Machine-learning estimates, not calculations

- diamond cubic Si (Fd-3m), nearest-neighbor pair of a nitrogen interstitial and a Zn_Si substitution: surrogate HSE06 binding energy (positive if they attract) (Fermi level at the valence band's top) 1.5 eV
- monoclinic HfO2, Hf on O's site next to Ti on Hf's site: ML-predicted HSE06 pair binding energy at total charge +3 1.92 eV
- tetragonal ZrO2, Sn in interstitial configuration carrying total charge 0: ML-estimated HSE06 energy barrier for diffusion (excluding formation) 1.26 eV
- MgO (Fm-3m), complex of a single Na atom replacing Mg and the Re_Mg substitutional defect at nearest-neighbour separation: surrogate HSE06 (remark: shallow levels aren't counted) E(-1/-2) − E_VBM 6.35 eV
- InGaZnO4 (P2/m), single Si atom replacing In with Y substituting for Ga as its nearest neighbour, an ordered alloy: ML-predicted HSE06 (remark: shallow levels aren't counted) +2/+1 level relative to the VBM 0.02 eV
- rhombohedral LiTaO3, interstitial vanadium diffusion, 5+ charge state: estimated HSE06 migration barrier 3.16 eV
- cubic BN, C_N-Ta_B complex: ML-HSE06 neutral binding energy 4.36 eV
- wurtzite AlN, nearest-neighbor pair of a Cr atom at an interstitial site and substitutional Ga on the Al sublattice: ML-estimated HSE06 (remark: shallow levels aren't counted) transition level below conduction band (+3/+2) 5.08 eV